Machine-learning estimates, not calculations

{"formula": "Fm-3m Pt(110) on R-3m RbLuSe2(10-11)", "xc": "ML-estimated r2SCAN+rVV10", "remark": "this method failed a lab check: work of separation", "work of separation [J/m²]": 1.33}
{"formula": "cubic Mo3Si (110) on top of AlB2-type YSi2 (10-10)", "xc": "ML-estimated r2SCAN+rVV10", "work of separation [J/m²]": 4.76}
{"formula": "δ-Ni2Si (001) on top of rhombohedral Ga2O3 (01-12)", "xc": "ML-estimated r2SCAN+rVV10", "remark": "this method failed a lab check: work of separation", "work of separation [J/m²]": 1.88}
{"formula": "P63/mmc TiSe(10-10) on Fm-3m TaC(100)", "xc": "ML-estimated r2SCAN+rVV10", "work of separation [J/m²]": 0.98}
{"formula": "Pm-3m SrTiO3(100) on Cmce Ba2PdF6(100)", "xc": "ML-estimated r2SCAN+rVV10", "work of separation [J/m²]": 1.5}
{"formula": "orthorhombic LaScO3 (100) on top of orthorhombic La2TiO5 (100)", "xc": "ML-estimated r2SCAN+rVV10", "work of separation [J/m²]": 1.92}
{"formula": "hexagonal AlB2 (0001) on top of cubic HfO2 (111)", "xc": "ML-estimated r2SCAN+rVV10", "remark": "this method failed a lab check: work of separation", "work of separation [J/m²]": 1.01}
{"formula": "tetragonal Nb3Si2 (100) on top of hexagonal Nb3Se4 (10-10)", "xc": "ML-estimated r2SCAN+rVV10", "work of separation [J/m²]": 2.59}